# Estimates from a network trained on simulations for materials that may not exist (not calculations)

Q: What does ML-r2SCAN+rVV10 with HSE06 band edges give for hexagonal YCuO2(11-22)/orthorhombic Zn2SnO4(010) [spinel (110)]?
A: The VBO (YCuO2 − Zn2SnO4) is 1.12 eV.

Q: What does ML-r2SCAN meta-GGA give for an amorphous SiO2–HfO2 dielectric stack incorporating a layer of Ta–U–O with cation fractions of 75% Ta and 25% U (remark: a learned potential made the glass; this method failed a lab check; the HfO2 is largely crystalline)?
A: The Vth shift is -0.274 V.

Task: estimate the ML-r2SCAN meta-GGA result for NiSnY in I4_1/amd.
Answer: incompressibility 95 GPa

Task: estimate the ML-r2SCAN meta-GGA result for Cu3Ta12O19 in I-42m.
Answer: G 87 GPa

Task: estimate the ML-r2SCAN with HSE06's shift result for Sb0.49As0.34Ge0.17 glass (remark: a learned potential made the glass; this method failed a lab check).
Answer: predicted Tauc-plot optical bandgap 0.30 eV

Task: estimate the ML-r2SCAN+rVV10 result for a LuGeO3(100) slab in P2_1/c.
Answer: E_vac − E_VBM 6.08 eV

Q: What does ML-r2SCAN+U give for NiInO3 in P2_1/c (at 300 K)?
A: The lattice thermal conductivity κl in the absence of isotopic disorder is 5.8 W/(m K).

Q: What does ML-r2SCANh give for LiZnNbO4 in P4322 (remark: without LO-TO splitting)?
A: The ω_max(Γ) is 809 cm⁻¹.

Task: estimate the ML-r2SCAN with HSE06's shift result for Ga0.65Se0.21S0.14 glass (remark: a learned potential made the glass; this method failed a lab check).
Answer: predicted Tauc-plot optical bandgap 0.99 eV

Task: estimate the ML-r2SCAN meta-GGA result for Zr7Hf2Sc in Immm.
Answer: formation energy from the elements 0.05 eV atom⁻¹

Task: estimate the ML-r2SCAN+rVV10 result for monolayer antimonene on Ru(11-20).
Answer: rigid work of separation 4.67 J/m2

Q: What does ML-r2SCAN+rVV10 give for HfSiZrOx glass (Hf:Si:Zr = 54:27:19) (remark: a learned potential made the glass)?
A: The ρ is 6.72 g cm⁻³.

Task: estimate the ML-GW (G₀W₀@r2SCAN) result for CoHgO2 in P6_3/mmc.
Answer: predicted band-gap energy 0.75 eV

Q: What does ML-r2SCAN+rVV10 give for Rb8ZrSi3As8S28 in C2/m?
A: The average electron effective mass is 3.7 m_e.

Q: What does ML-r2SCAN meta-GGA give for Al6Cu2Ru in Immm?
A: The predicted band-gap energy is 0.00 eV.

Q: What does ML-r2SCAN+rVV10 give for PbSrI2Cl2 in C2/m?
A: The average electron effective mass is 0.65 m_e.

Q: What does ML-r2SCAN+rVV10 with HSE06 band edges give for rhombohedral Ba3Nb2O8(01-12)/C54 RuAl2(001)?
A: The VBO (Ba3Nb2O8 − RuAl2) is -4.47 eV.

Task: estimate the ML-r2SCAN meta-GGA result for Pt7SnFe2Zn7Sc7Zr7 in P4/mmm.
Answer: plasma energy 2.59 eV

Task: estimate the ML-r2SCAN+rVV10 with HSE06 band edges result for rhombohedral Ba3As2O8(0001)/tetragonal AgGaSe2(103).
Answer: VBO (Ba3As2O8 − AgGaSe2) -1.23 eV

Task: estimate the ML-r2SCAN meta-GGA result for a crystalline TaVN2/a-Al2O3 gate stack, with 7 O/nm² at the interface (remark: a learned potential made the glass).
Answer: unrelaxed work of adhesion 3.32 J/m2

Q: What does ML-r2SCAN meta-GGA give for Ru and Te on each other's sites in RuZrTe2 in P3_1 (charge: 0)?
A: The formation energy of a close antisite pair is 3.56 eV.

Q: What does ML-r2SCAN with HSE06 band edges give for Y5Ge3 on an InP(001) substrate (remark: this method failed a lab check)?
A: The Ec − EF at the interface is 0.11 eV.

Q: What does an ML model of a learned potential give for S0.9Ga0.05As0.05 glass?
A: The ρ is 2.20 g cm⁻³.

Task: estimate the ML-r2SCAN meta-GGA result for Zr2Co2Nb in P4/mbm.
Answer: formation energy from the elements -0.12 eV atom⁻¹

Task: estimate the ML-HSE06+D3 result for AlKTe2 in I-42d.
Answer: low-frequency dielectric constant 9.0

Q: What does an ML model of a learned potential give for amorphous Si96Mg4 oxynitride with 10% N?
A: The ρ is 2.32 g cm⁻³.

Task: estimate the ML-r2SCAN+U and HSE06 result for K2CoZr4O14·2H2O in P-1.
Answer: low-frequency dielectric constant 9.8

Q: What does ML-r2SCAN+rVV10 with HSE06 band edges give for hexagonal AlN(11-20) with an orthorhombic Pd3Te2(010) overlayer (remark: this method failed a lab check)?
A: The Ec − EF at the interface is 3.24 eV.

Task: estimate the ML-r2SCAN+rVV10 result for monolayer ZrS2 on Zr(10-10).
Answer: rigid work of separation 3.34 J/m2

Q: What does ML-HSE06 hybrid DFT give for Ra3In2Ge3Bi2S12 in P2_1/m?
A: The predicted band-gap energy is 2.02 eV.

Task: estimate the ML-r2SCAN meta-GGA result for molybdenum containing dissolved beryllium at 600 kelvin.
Answer: grain-boundary segregation free energy ΔG_seg -1.36 eV

Q: What does ML-r2SCAN with HSE06 band edges give for Ga on Al's site in MgAl2C2 in P-3m1 (remark: further charges may be stable)?
A: The charge-state transition level (1+/0) referenced to the VBM is 0.01 eV.